Surrogate-model predictions for known or invented materials.

ML-r²SCAN predicts that Ba4PtMg2 (C2/m) has an ε2^inter(1.25 eV) of 19.4.
ML-r²SCAN predicts that tetragonal CaAuZnIn2 (I-4m2, no. 119) has an absorption cross section per particle volume (C_abs/V) for a small sphere immersed in water, 400 to 700 nm of 19.6 μm²/μm³.
ML-r²SCAN + SOC gives monoclinic Cs3SnTe3 (C2/c, no. 15) a coefficient α of the SOC-induced valence-band spin splitting of 0.0000 eV Å.
ML-r²SCAN gives LaFeCu9 (P63/mmc) a Debye temperature of 305 K.